Surrogate-model predictions

Q: What does ML-r2SCAN+rVV10 give for the Ba2BiSbO6(10-11)/OsP2(010) interface?
A: The ideal work of separation is 0.62 J/m2.

Task: estimate the ML-r2SCAN+rVV10 result for the Cu(110)/MnSb(10-11) interface.
Answer: ideal work of separation 2.39 J/m2

Q: What does ML-r2SCAN+rVV10 give for the Nb4AlC3(0001)/RbErS2(0001) interface (remark: this method failed a lab check: work of separation)?
A: The ideal work of separation is 0.37 J/m2.

Task: estimate the ML-r2SCAN+rVV10 result for the Hf2Te(100)/TiAl(101) interface.
Answer: ideal work of separation 2.32 J/m2

Q: What does ML-r2SCAN+rVV10 give for the CuAl(001)/K(100) interface?
A: The ideal work of separation is 1.28 J/m2.

Q: What does ML-r2SCAN+rVV10 give for the MgPd(100)/SrO(100) interface (remark: this method failed a lab check: work of separation)?
A: The ideal work of separation is 1.07 J/m2.

Q: What does ML-r2SCAN+rVV10 give for the Nb3Al2C(110)/Mo3Ge(110) interface?
A: The ideal work of separation is 5.1 J/m2.

Task: estimate the ML-r2SCAN+rVV10 result for the YB4(110)/LaRh(010) interface.
Answer: ideal work of separation 3.21 J/m2